Crystal; Symmetry; System; Method; Remark; Result
Co4Pt3Sb; R-3m; -; ML-r2SCAN; without LO-TO splitting; top optical phonon 238 cm⁻¹
Ti12Sn3GeO32; No. 5; antisite tin on the germanium sublattice (SnGe), in the growth that favours it most; ML-r2SCAN with HSE06 band edges; further charges may be stable; formation energy with Fermi level in mid gap 0.2 eV
Ag2CdGeTe4; No. 82; -; ML-r2SCAN and r2SCAN+rVV10; -; electronic permittivity 12
Sr2IrGaAl4; No. 38; -; ML-r2SCAN; -; bulk modulus 56 GPa